Surrogate-model predictions

At the surrogate r2SCAN+rVV10 level, a CaMg₂As₂(101̄1)/NdSe₂(100) junction shows a work of separation of 0.78 J m⁻².
According to surrogate r2SCAN+rVV10, Fm-3m GdSb(100) on P213 CoSi(111) has a work of separation of 2.21 J m⁻².
At the surrogate r2SCAN+rVV10 level, P4/nmm PbClF(001) on R-3m CuAlO2(01-12) shows a work of separation of 0.46 J m⁻².
According to surrogate r2SCAN+rVV10, a ThNi₂(101̄1)/TiSi₂(010) (Cmcm) junction has a work of separation of 3.7 J m⁻².
At the surrogate r2SCAN+rVV10 level, Pm-3n Nb3Ge(100) on Cmcm NbB(010) shows a work of separation of 4.69 J m⁻².
At the surrogate r2SCAN+rVV10 level, a Zr₅Si₃(101̄0)/GaP(100) junction (remark: this method failed a lab check: work of separation) shows a work of separation of 3.11 J m⁻².
At the surrogate r2SCAN+rVV10 level, a Cr(100)/In₄Se₃(010) junction (remark: this method failed a lab check: work of separation) shows a work of separation of 1.16 J m⁻².
According to surrogate r2SCAN+rVV10, P-3m1 SrZn2P2(0001) on R-3m RbSmS2(0001) has a work of separation of 0.26 J m⁻².
At the surrogate r2SCAN+rVV10 level, a RuO₂(101)/CaCd₂P₂(0001) junction (remark: this method failed a lab check: work of separation) shows a work of separation of 0.78 J m⁻².
At the surrogate r2SCAN+rVV10 level, a K(110)/SiC(101̄0) (4H structure) stack (remark: this method failed its lab check) shows a work of separation of 1.22 J m⁻².
At the surrogate r2SCAN+rVV10 level, a Re(0001)/LaPO₄(010) (monazite structure) stack (remark: this method failed a lab check: a work of adhesion's change between two substrates) shows a work of separation of 0.64 J m⁻².
According to surrogate r2SCAN+rVV10, a LaCu₂(0001)/Nb₃Pt(111) junction has a work of separation of 4.08 J m⁻².
According to surrogate r2SCAN+rVV10, a LuRh₂(110)/Sc₂S₃(001) junction (remark: this method failed a lab check: work of separation) has a work of separation of 1.98 J m⁻².
According to surrogate r2SCAN+rVV10, a Fe₄N(111)/Au(111) junction has a work of separation of 3.34 J m⁻².
At the surrogate r2SCAN+rVV10 level, Ti(0001) on RuB2(210) (ruthenium diboride structure) (remark: this method has passed no lab check, and failed one on pairs that react) shows a work of separation of 5.15 J m⁻².
According to surrogate r2SCAN+rVV10, a WC(101̄1)/InBr(110) junction (remark: this method failed a lab check: work of separation) has a work of separation of 1.29 J m⁻².